Estimates for ideal, clean interfaces

formula, method, remark, result
film of MoC(11-20) on Mo5Si3(100), estimated r2SCAN+rVV10, -, interface separation energy 4.33 J m-2
film of CdGeAs2(101) on MoSe2(0001), estimated r2SCAN+rVV10, -, interface separation energy 0.25 J m-2
P63mc CdS(11-20) on Pnnm OsSb2(010), estimated r2SCAN+rVV10, -, interface separation energy 0.65 J m-2
Ni(001) on Sr-ended SrVO3(001) (cubic perovskite structure), estimated r2SCAN+rVV10, "this method has passed no lab check, and failed one on pairs that react", work of interfacial separation per unit area 1.38 J m-2
film of Co2FeAl(100) on BaCu4S3(010), estimated r2SCAN+rVV10, this method failed a lab check: work of separation, interface separation energy 1.82 J m-2
film of MgB4(001) on ThCl4(101), estimated r2SCAN+rVV10, -, interface separation energy 0.75 J m-2
film of TiSi2(021) (Cmcm) on Rh2P(111), estimated r2SCAN+rVV10, -, interface separation energy 2.98 J m-2
film of Cs2O(0001) on SrN2O6(111), estimated r2SCAN+rVV10, -, interface separation energy 0.48 J m-2